Estimates, from a fitted model

For each compound: ML-estimated Debye temperature [K]; ML-estimated Young's modulus [GPa]
CaMn2AlO6: 609 210
Zr2CuBiPd2: 220 130
Ce2Bi3Cu9: 226 90
Ca2TlCd5Sb5: 186 47
Ru0.97Ni0.03: 539 460
O0.9Pt0.1Se2: 180 29
IrSb: 256 180
FeRh2Te2: 234 100
NaBa3Ru4Se12: 194 52
Lu3Fe4Si5: 377 190
Sr2CuTe0.76W0.24O6: 397 150
Co1.28Fe0.72CrGa: 407 200
LiSiNi: 435 110
CdBr0.2Cl1.8: 178 28
SmBi4Te5: 154 49
Al2AsS: 318 67
HoAgSe2: 201 62
ErGe12Pd4: 245 74
Nd3In4Sn4: 208 74
Te0.92W0.08O2 [P41212]: 242 57
HoIn5Cu: 219 79
GdPb2OF5: 229 67
NdCu1.03Ni0.03As2: 264 100
GaSb0.69As0.31: 290 90
LaN3Si2 [Imma, no. 74]: 575 230
GdSb2: 211 78
Ni(IS3)2: 172 25
Te3CoGe: 192 46
rhodium monoxide [Pnma, no. 62]: 407 170
Ba0.1Zn1.9Hg2H2S2O11: 290 64
LaFePO0.9F0.1 [P4/nmm, no. 129]: 358 130
Sr3Cr2(GeO4)3: 510 170